Estimates for ideal, clean interfaces

## CsCl-type YbIn (111) with a TaN (10-10) [P-6m2] overlayer
ML-estimated r2SCAN+rVV10 results
work of separation (WoS): 1.67 J m⁻²

## orthorhombic NaAlF₄ (010) with a hexagonal YCu₅ (0001) overlayer
ML-estimated r2SCAN+rVV10 results
remark: this method failed a lab check: work of separation
work of separation (WoS): 0.42 J m⁻²

## I4/mmm WSi2(110) on Pnma YCuS2(001)
ML-estimated r2SCAN+rVV10 results
remark: this method failed a lab check: work of separation
work of separation (WoS): 0.84 J m⁻²

## bcc Nb (100) with a tetragonal TiAl (101) overlayer
ML-estimated r2SCAN+rVV10 results
work of separation (WoS): 3.49 J m⁻²